Surrogate-model predictions

surrogate HSE06 predicts that F on O's site next to Zn on Si's site in α-quartz SiO2 (P3221) (remark: shallow levels aren't counted) has a transition level below conduction band (0/-1) of 6.27 eV.